Machine-learning estimates (not simulated directly).

Br6 K1 Nb1 (space group C2/c, no. 15) by ML-r2SCAN+rVV10 shifted to the HSE06 gap → static electronic birefringence 0.04
C10H10NaIN4O4Se (space group P21212) by ML-r2SCAN+rVV10 shifted to the HSE06 gap → static electronic birefringence 0.16
phosphorus trioxide (P₂O₃) (space group P2₁, no. 4) by ML-r2SCAN+rVV10 shifted to the HSE06 gap → static electronic birefringence 0.17
Br18 Cl4 Cs17 Rb3 (space group I-4m2, no. 119) by ML-r2SCAN+rVV10 shifted to the HSE06 gap → static electronic birefringence 0.0012
Ac1 K1 O8 W2 (space group C2/m, no. 12) by ML-r2SCAN shifted to the HSE06 gap → static electronic birefringence 0.05
Se19H16F4O (space group P-1) by ML-r2SCAN+rVV10 shifted to the HSE06 gap → static electronic birefringence 0.3
LaYPa2Ag10O13 (space group Pc) by ML-r2SCAN shifted to the HSE06 gap → static electronic birefringence 0.05
Br6 Cl2 Fe2 Mg1 (space group C2/m, no. 12) by ML-r2SCAN+U+rVV10 shifted to the HSE06 gap → static electronic birefringence 0.14
In2 Mn1 O6 V1 (space group P1, no. 1) by ML-r2SCAN+U shifted to the HSE06 gap → static electronic birefringence 0.24
Cl6 Li2 Rb1 Tl1 (space group Fdd2, no. 43) by ML-r2SCAN+rVV10 shifted to the HSE06 gap → static electronic birefringence 0.023
In2 Ni1 O4 (space group Cm, no. 8) by ML-r2SCAN shifted to the HSE06 gap → static electronic birefringence 0.03
Br6 Na1 Np1 V1 (space group P-31c, no. 163) by ML-r2SCAN+rVV10 shifted to the HSE06 gap → static electronic birefringence 0.05